Estimated by a model fitted to DFT

1. HfO2 in Pca21, complex of an Ag_Hf substitution and substitutional Zr on the Hf sublattice: ML-predicted HSE06 fixed-charge binding energy (q = -3) 0.1 eV